Machine-learning estimates, not calculations

| crystal | theory | work of separation (WoS) [J m⁻²] |
|---|---|---|
| Ti(0001) [P6$_3$/mmc]/PtSe$_2$(0001) [P$\bar{3}$m1] interface | ML-r2SCAN+rVV10 | 2.56 |